Neural-network predictions for materials that may not exist:

| formula | symmetry | theory | result |
|---|---|---|---|
| CaTa$_{2}$Ru$_{3}$ | P4/mmm | ML-DFT (r2SCAN) | plasma frequency ω$_{p}$ 2.95 eV |
| Mg$_{3}$NiIn$_{3}$Si$_{2}$ | P-62m | ML-DFT (r2SCAN) | plasma frequency ω$_{p}$ 4.44 eV |
| Ir$_{2}$PdGe | P4/mbm | ML-DFT (r2SCAN) | plasma frequency ω$_{p}$ 3.93 eV |
| Ca$_{3}$PtAl$_{3}$Ge$_{2}$ | P-62m | ML-DFT (r2SCAN) | plasma frequency ω$_{p}$ 3.21 eV |
| Ti2NRh | Fm-3m | ML-DFT (r2SCAN) | plasma frequency ω$_{p}$ 4.67 eV |
| Ca$_{2}$CuSi$_{3}$ | Fmmm | ML-DFT (r2SCAN) | plasma frequency ω$_{p}$ 1.95 eV |
| La$_{20}$Mg$_{3}$CuAg$_{16}$ | Fmm2 | ML-DFT (r2SCAN) | plasma frequency ω$_{p}$ 2.32 eV |
| Sc6Ni2Ru3Rh | I4/mmm | ML-DFT (r2SCAN) | plasma frequency ω$_{p}$ 4.81 eV |
| Pr$_{5}$B$_{2}$C$_{5}$ | P4/ncc | ML-DFT (r2SCAN) | plasma frequency ω$_{p}$ 2.02 eV |
| MoMnFeAl | F-43m | ML-DFT (r2SCAN) | plasma frequency ω$_{p}$ 2.22 eV |
| Ta3Rh | Pm-3n | ML-r2SCAN, from the Fermi surface | mean plasma frequency 3.82 eV |
| LaPdFe$_{2}$Mg | I4mm | ML-DFT (r2SCAN) | plasma frequency ω$_{p}$ 3.26 eV |
| MnTa$_{4}$Se$_{8}$ | P6$_{3}$/mmc | ML-DFT (r2SCAN) | plasma frequency ω$_{p}$ 1.85 eV |
| TiTa4W3 | P4/mmm | ML-r2SCAN, from the Fermi surface | mean plasma frequency 6.16 eV |
| SnNbTe$_{4}$ | Cmc2$_{1}$ | ML-r2SCAN+rVV10 | plasma frequency ω$_{p}$ 1.86 eV |
| Nb$_{6}$SiNa | P-1 | ML-DFT (r2SCAN) | plasma frequency ω$_{p}$ 2.83 eV |
| Hf4AlC2As | P-6m2 | ML-DFT (r2SCAN) | plasma frequency ω$_{p}$ 3.95 eV |
| ScFeNiPt$_{3}$ | I4/mmm | ML-DFT (r2SCAN) | plasma frequency ω$_{p}$ 4.29 eV |
| CaIr$_{2}$O$_{2}$B | P4mm | ML-DFT (r2SCAN) | plasma frequency ω$_{p}$ 4.47 eV |
| Ca2RhPt | Pmn21 | ML-DFT (r2SCAN) | plasma frequency ω$_{p}$ 3.11 eV |
| VGa$_{12}$ | Im-3 | ML-DFT (r2SCAN) | plasma frequency ω$_{p}$ 4.10 eV |
| Lu$_{2}$Cu$_{3}$Ni$_{8}$Ag$_{2}$Ir | Pmmm | ML-DFT (r2SCAN) | plasma frequency ω$_{p}$ 3.48 eV |
| Ti$_{3}$Mn$_{2}$Co | P4/mmm | ML-DFT (r2SCAN) | plasma frequency ω$_{p}$ 4.14 eV |
| Hf$_{6}$Cr$_{3}$Te$_{4}$S$_{8}$ | I2$_{1}$2$_{1}$2$_{1}$ | ML-DFT (r2SCAN) | plasma frequency ω$_{p}$ 1.41 eV |
| NaAgRuBr$_{6}$ | Immm | ML-r2SCAN+rVV10 | plasma frequency ω$_{p}$ 0.93 eV |
| SrCaP3Pt5 | P-4m2 | ML-DFT (r2SCAN) | plasma frequency ω$_{p}$ 3.55 eV |
| TiCu$_{5}$Zn$_{4}$ | P-31m | ML-DFT (r2SCAN) | plasma frequency ω$_{p}$ 4.59 eV |
| Ni$_{5}$RuPt$_{6}$ | Immm | ML-DFT (r2SCAN) | plasma frequency ω$_{p}$ 4.70 eV |
| SrLaGa$_{6}$Ru$_{2}$ | P2$_{1}$/m | ML-DFT (r2SCAN) | plasma frequency ω$_{p}$ 2.71 eV |
| Sc$_{3}$As$_{2}$Sb | P-3m1 | ML-r2SCAN+rVV10 | plasma frequency ω$_{p}$ 2.76 eV |
| Sc$_{3}$Nb$_{5}$Ni$_{2}$Rh$_{2}$W$_{4}$ | Pmm2 | ML-DFT (r2SCAN) | plasma frequency ω$_{p}$ 3.05 eV |
| La$_{4}$MgSi$_{2}$Pt$_{8}$Au$_{9}$ | P2 | ML-DFT (r2SCAN) | plasma frequency ω$_{p}$ 3.12 eV |